Source of all values: a machine-learned model estimating the named method's output, not calculations or measurements. Some random noise has been added.

Evaluating the interface segregation energy (lowest-energy interface site minus semiconductor bulk site) for one vanadium atom in an interstitial position at the Si(111) face beneath a layer of La (remark: an idealized interface) with estimated r2SCAN gives about -0.86 eV.
For one B atom in an interstitial position placed at the HfGe2-on-Si(001) interface (remark: an idealized interface), the estimated r2SCAN interfacial segregation energy (energy at the preferred interface site, taking the semiconductor interior as zero) is -2.5 eV.
The entry for an extra H atom between lattice sites at the interface that Si(110) forms with ErBi (remark: an idealized interface) records the estimated r2SCAN interfacial dopant segregation energy as -1.54 eV.
The estimated r2SCAN value of the segregation energy per dopant atom for one Zr atom in an interstitial position at the Si(110) face beneath a layer of YPt2 (relaxed from COD 2310882) (remark: an idealized interface) is -2.2 eV.
Here the segregation energy (energy change on moving the dopant from inside the semiconductor to its most stable interface site) for a single Pd interstitial at the boundary between Si(110) and a film of V3Pd (remark: an idealized interface) is given by estimated r2SCAN as about -1.92 eV.
For a single Ru interstitial located at the Ge(111)/PdGe (MnP type) boundary (remark: an idealized interface), the estimated r2SCAN segregation energy (minimum dopant energy over interface sites minus its energy within the semiconductor) is about -2.59 eV.
Estimated r2SCAN | S on the Ge sublattice at the Ge(001) face beneath a layer of V5Si3 (remark: an idealized interface) | interface segregation energy (lowest-energy interface site minus semiconductor bulk site) | -3.4 eV
Next is one Pt atom in an interstitial position at the junction of Ta5Si3 and Si(111) (remark: an idealized interface), where estimated r2SCAN puts the interface segregation energy (lowest-energy interface site minus semiconductor bulk site) at -2.0 eV.
The segregation energy (final minus initial energy as the dopant leaves the semiconductor interior for the best interface site) for Al on SiGe(001) with substitutional B on the Si site at the interface (remark: an idealized interface), according to estimated r2SCAN, is about -0.5 eV.
Checked the estimated r2SCAN interfacial dopant segregation energy for Au at an interstitial site at the SiGe(001) face beneath a layer of Mo (bcc) (remark: an idealized interface) and got -2.4 eV.
Within the estimated r2SCAN approximation, the interface segregation energy for W at an interstitial site located at the Ge(001)/PdIn boundary (remark: an idealized interface) takes the value about -2.2 eV.
The estimated r2SCAN value of the interface segregation energy (referenced to the dopant inside the semiconductor, negative if the best interface site attracts it) for interstitial Zr in the interfacial region of LaGe/Si(110) (remark: an idealized interface) is about -2.3 eV.
According to estimated r2SCAN, the segregation energy (negative when the best interface site is more stable than a site inside the semiconductor) for one P atom in place of a host Si atom at the interface of Si(001) with an overlayer of amorphous Y0.8Al0.2O1.5 (remark: an idealized interface; a learned potential made the glass) equals -0.54 eV.
The segregation energy per atom (most stable interface position minus a position inside the semiconductor) for a single H interstitial at the junction of In and Ge(110) (remark: an idealized interface), according to estimated r2SCAN, is about -1.1 eV.
